Estimates for ideal, clean interfaces

* P4/mbm Ta3B2 (100) on I4_1/amd ZrSiO4 (100): ML-r²SCAN+rVV10 (remark: this method failed a lab check: work of separation) work of separation 2.11 J m⁻²
* P6_3/mmc Ru (0001) on F-43m BeTe (111)A: ML-r²SCAN+rVV10 (remark: this method failed a lab check: work of separation) work of separation 2.23 J m⁻²